| Crystal | Space group | Case | Functional | Remark | Result |
|---|---|---|---|---|---|
| Rb2SiP2 | No. 72 | temperature: 300 K | ML-r2SCAN | - | isotopically pure lattice thermal conductivity 2.0 W m⁻¹ K⁻¹ |
| a-Ge0.42Sb0.29Se0.29 | - | - | ML-r2SCAN | a learned potential made the glass | static relative permittivity 28 |